Learned estimates of DFT results for known or invented materials (not first-principles results):

1. WNiFeNb (Pmmm): ML-r2SCAN meta-GGA spin polarisation of the current -2 %
2. NiTe3 (C2/m): ML-r2SCAN meta-GGA spin polarisation of the current 15 %
3. InRuSr$_{2}$ (Cm): ML-r2SCAN+rVV10 spin polarisation of the current 3 %
4. PdNiCo$_{4}$ (Pmmm): ML-r2SCAN meta-GGA spin polarisation of the current 53 %
5. IrV7O16 (Cmmm): ML-r2SCAN+U spin polarisation of the current 98 %
6. Ni$_{4}$FeV (P4/mmm): ML-r2SCAN meta-GGA spin polarisation of the current 17 %
7. TaFeNiZn (F-43m): ML-r2SCAN meta-GGA spin polarisation of the current 28 %
8. Ni$_{18}$GeMo$_{5}$Ru$_{2}$Pt$_{10}$ (Immm): ML-r2SCAN meta-GGA spin polarisation of the current 8 %
9. Nb6Ru2Al (Immm): ML-r2SCAN meta-GGA spin polarisation of the current -3 %
10. MnNa$_{6}$F$_{12}$ (R-3): ML-r2SCAN+U spin polarisation of the current 61 %
11. NiUC$_{2}$ (P4/nmm): ML-r2SCAN meta-GGA spin polarisation of the current -21 %
12. TiCr$_{3}$Au$_{2}$Te$_{8}$ (R-3m): ML-r2SCAN meta-GGA spin polarisation of the current 2 %
13. CuCo$_{2}$Fe (I4/mmm): ML-r2SCAN meta-GGA spin polarisation of the current 69 %
14. Ga$_{4}$CuSr$_{4}$ (P4$_{2}$/nmc): ML-r2SCAN meta-GGA spin polarisation of the current 6 %
15. Ru$_{2}$NbMg (Fm-3m): ML-r2SCAN meta-GGA spin polarisation of the current -13 %
16. Pd$_{2}$Cr$_{6}$N (Fm-3m): ML-r2SCAN meta-GGA spin polarisation of the current 2 %
17. W$_{6}$Ag$_{15}$V$_{3}$Mn$_{4}$Ta$_{4}$ (P4/mmm): ML-r2SCAN meta-GGA spin polarisation of the current 3 %
18. AlGaIrOs2Ru (I-4): ML-r2SCAN meta-GGA spin polarisation of the current 10 %
19. Ce6Au2S (P21/c): ML-r2SCAN meta-GGA spin polarisation of the current -28 %
20. Ag$_{3}$Fe$_{44}$Al$_{16}$Lu$_{9}$ (R-3m): ML-r2SCAN meta-GGA spin polarisation of the current 67 %
21. Fe$_{5}$Ni$_{3}$TaPd$_{3}$ (P3m1): ML-r2SCAN meta-GGA spin polarisation of the current 46 %
22. Co$_{4}$NbV$_{5}$ (P4/mmm): ML-r2SCAN meta-GGA spin polarisation of the current 15 %
23. Ir$_{3}$MnZr$_{2}$ (R-3m): ML-r2SCAN meta-GGA spin polarisation of the current -1 %
24. PaCe$_{2}$N$_{4}$ (Pbam): ML-r2SCAN meta-GGA spin polarisation of the current 85 %
25. Ni2CrS4 (Imma): ML-r2SCAN meta-GGA spin polarisation of the current 54 %
26. Hf2RuP2 (P4/mbm): ML-r2SCAN meta-GGA spin polarisation of the current 1 %
27. Zn$_{6}$Mn (Fm-3m): ML-r2SCAN meta-GGA spin polarisation of the current 37 %
28. Rh$_{15}$CoMn$_{7}$Ta (Pnma): ML-r2SCAN meta-GGA spin polarisation of the current 6 %
29. ZnP$_{3}$Ni$_{12}$ (P4/mmm): ML-r2SCAN meta-GGA spin polarisation of the current 18 %
30. Mn$_{5}$V$_{3}$ (P4/mmm): ML-r2SCAN meta-GGA spin polarisation of the current 63 %
31. CoGeBiO$_{6}$ (P-31c): ML-r2SCAN+U spin polarisation of the current -46 %
32. Ru$_{2}$MnCa$_{2}$ (P6/m): ML-r2SCAN meta-GGA spin polarisation of the current 2 %